According to ML-r2SCAN meta-GGA, Sc6Ag2CS (space group Cmcm) (remark: without LO-TO splitting) has a highest-frequency Γ mode without LO–TO splitting of 494 cm⁻¹.
At the ML-r2SCAN meta-GGA level, hexagonal Ru7Ta (space group P-6m2, hexagonal) (remark: without LO-TO splitting) shows a highest-frequency Γ mode without LO–TO splitting of 242 cm⁻¹.
At the ML-r2SCAN meta-GGA level, monoclinic NbZnAgO4 (space group P21/c, monoclinic) (remark: without LO-TO splitting) shows a highest-frequency Γ mode without LO–TO splitting of 820 cm⁻¹.
At the ML-r2SCAN+rVV10 level, triclinic HgNa2Ge4Se11S2 (space group P1, triclinic) (remark: without LO-TO splitting) shows a highest-frequency Γ mode without LO–TO splitting of 376 cm⁻¹.
According to ML-r2SCAN+U, EuCd2VO7 (space group C2) (remark: without LO-TO splitting) has a highest-frequency Γ mode without LO–TO splitting of 913 cm⁻¹.
At the ML-r2SCAN meta-GGA level, rhombohedral Tl4Ag8SbRu2O24 (space group R-3, rhombohedral) (remark: without LO-TO splitting) shows a highest-frequency Γ mode without LO–TO splitting of 626 cm⁻¹.
At the ML-r2SCAN meta-GGA level, orthorhombic InPbCaNaS4 (space group Imma, orthorhombic) (remark: without LO-TO splitting) shows a highest-frequency Γ mode without LO–TO splitting of 282 cm⁻¹.
According to ML-r2SCAN+rVV10, monoclinic Bi2Ca2S5 (space group C2/m, monoclinic) (remark: without LO-TO splitting) has a highest-frequency Γ mode without LO–TO splitting of 289 cm⁻¹.
According to ML-r2SCAN meta-GGA, orthorhombic GaZnAl7ZrN10 (space group P2221, orthorhombic) (remark: without LO-TO splitting) has a highest-frequency Γ mode without LO–TO splitting of 828 cm⁻¹.
According to ML-HSE06 hybrid DFT, cubic Nb3RbO8 (space group Ia-3, cubic) (remark: without LO-TO splitting) has a highest-frequency Γ mode without LO–TO splitting of 954 cm⁻¹.
According to ML-r2SCAN+rVV10, Cs3Tb2Cl9 (space group P-1) (remark: without LO-TO splitting) has a highest-frequency Γ mode without LO–TO splitting of 289 cm⁻¹.
At the ML-PBEsol+U level, Mn2P2S7 (space group C2) (remark: without LO-TO splitting) shows a highest-frequency Γ mode without LO–TO splitting of 581 cm⁻¹.
At the ML-PBEsol+U level, Mn2SnSiO6 (space group P21/c) (remark: without LO-TO splitting) shows a highest-frequency Γ mode without LO–TO splitting of 793 cm⁻¹.
According to ML-r2SCAN meta-GGA, ScTi2AlN (space group P4/mmm) (remark: without LO-TO splitting) has a highest-frequency Γ mode without LO–TO splitting of 593 cm⁻¹.
According to ML-r2SCAN+U, Ba2Np2O7 (space group Imma) (remark: without LO-TO splitting) has a highest-frequency Γ mode without LO–TO splitting of 707 cm⁻¹.
At the ML-r2SCAN meta-GGA level, MgSnS3 (space group Cmcm) (remark: without LO-TO splitting) shows a highest-frequency Γ mode without LO–TO splitting of 362 cm⁻¹.